Approximate values: calculated results with some random noise added.

Q: What is the approximate r²SCAN diffusional activation energy for the copper–vacancy pair moving on the titanium sublattice in hcp Ti? A: about 3.52 eV.
At the approximate r²SCAN level, the highest transition-state energy among solute hops for Ti migration by the vacancy mechanism in Ag (Fm-3m, fcc, on Ag's site, paired with a vacancy of Ag) is about 1.22 eV.
Modelling N on O's site next to Si on Ge's site in α-quartz GeO2 (P3121) with approximate HSE06, one finds that the binding energy of the complex for E_F at midgap (energy released on pairing) is 0.21 eV.
Approximate r2SCAN+rVV10 with HSE06 band edges hole barrier from PrNbO4 into LiRhO2 for a C2/c PrNbO4(110)/R-3m LiRhO2(0001) stack (remark: 4f levels left out): -1.79 eV.
Note on PtTa on amorphous SiO2 (remark: a learned potential made the glass): unrelaxed work of adhesion with approximate r²SCAN is about 0.85 J m⁻².
The predicted electron barrier from β-Al0.25Ga1.75O3 into β-Al0.75Ga1.25O3 for β-(AlxGa1−x)2O3 (x = 0.125)/β-(AlxGa1−x)2O3 (x = 0.375) (substrate: β-Ga2O3(001)), using approximate dielectric-dependent hybrid with spin–orbit coupling, is 0.73 eV.
Note on InxAl1−xSb (x = 0.625)/InxGa1−xSb (x = 0.6875) (substrate: In0.625Al0.375Sb(001)): hole barrier from In0.625Al0.375Sb into In0.6875Ga0.3125Sb with approximate HSE06 with spin–orbit coupling is -0.26 eV.
Evaluating the (-1/-2) CTL above the VBM for titanium on the hafnium site in ordered Hf0.5Zr0.5O2 (Pc, an ordered alloy) with approximate PBE0 gives 5.04 eV.
Note on a Σ19(116) grain boundary in Cu, second form, with C in hole 3 and C for its roomy atom and its tight atom taken out: per-defect segregation energy with approximate r²SCAN is about -0.91 eV.
In the case of In on Si's site next to Pt on Si's site in diamond cubic Si (Fd-3m), the binding energy of the complex for In_{Si}′ + Pt_{Si}• ⇌ (In_{Si}-Pt_{Si})× (energy released on pairing) from approximate r²SCAN is 0.54 eV.
Note on a Fm-3m ThP(100)/R3m GeTe(11-20) stack (remark: this method failed a lab check: a barrier's change between two metals on one substrate): Φ_Bn with approximate r2SCAN+rVV10 with HSE06 band edges is about 0.9 eV.
The approximate r²SCAN prediction for the metastable (-2/-3) CTL above the VBM of Ge on La's site in hexagonal La2O3 (P-3m1) is 3.7 eV.
Checked the approximate r2SCAN (VASP, relaxed) ΔSBH for electrons for arsenic incorporated on the silicon site surrounded by 2 Ti, 2 Ge and 2 Si (plane 1, site 3) in sample 4 of Si0.5Ge0.5 contacted with amorphous Ti0.33(Si,Ge)0.67 and got about -0.05 eV.
For a Cmcm CaPtO3(110)/F-43m CdSe(110) stack, approximate r2SCAN+rVV10 with HSE06 band edges gives the hole barrier from CaPtO3 into CdSe as about 0.25 eV.
Result for the WB2–AlGaN2(10-10) interface (remark: this method failed its lab check), approximate r2SCAN with HSE06 band edges level, Φ_Bn: 1.54 eV.
The energy to transfer the dopant from the In0.5Ga0.5As interior to the interface that approximate r²SCAN assigns to Se in place of As or P at the interface of In0.5Ga0.5As on InP(001) (0.72×10¹⁴ per cm²) is about 0.0 eV.
When La on Hf's site next to interstitial H in HfZrO4 (Pc, an ordered alloy) is treated with approximate r²SCAN, the (+1/0) CTL above the VBM is about 0.02 eV.
